Output of a DFT surrogate for materials that may not exist:

[ML-DFT-r2SCAN] TaGaNi₄P (tantalum gallium nickel phosphide) (space group R3m, rhombohedral) (remark: without LO-TO splitting): highest zone-center phonon = 395 cm⁻¹
[ML-DFT-r2SCAN] La4Si2O7Se3 (space group I41/amd) (remark: without LO-TO splitting): highest zone-center phonon = 990 cm⁻¹
[ML-DFT-r2SCAN] SrCd₄O₅ (strontium cadmium oxide) (space group I4/m, tetragonal) (remark: without LO-TO splitting): highest zone-center phonon = 424 cm⁻¹
[ML-r²SCAN+rVV10] ScSbO₄ (space group I4₁/a, tetragonal) (remark: without LO-TO splitting): highest zone-center phonon = 745 cm⁻¹
[ML-DFT-r2SCAN] BaSrTi₂N₄ (barium strontium titanium nitride) (space group P4mm, tetragonal) (remark: without LO-TO splitting): highest zone-center phonon = 796 cm⁻¹
[ML-DFT-r2SCAN] BaIn₂O₄ (barium indium oxide) (space group P2₁2₁2₁, orthorhombic) (remark: without LO-TO splitting): highest zone-center phonon = 628 cm⁻¹
[ML-DFT-r2SCAN] Mg₁₁(CN₂)₂N₆ (space group P4₂/mnm, tetragonal) (remark: without LO-TO splitting): highest zone-center phonon = 2113 cm⁻¹
[ML-r²SCAN+U] SrMnP4O12 (space group P1) (remark: without LO-TO splitting): highest zone-center phonon = 1297 cm⁻¹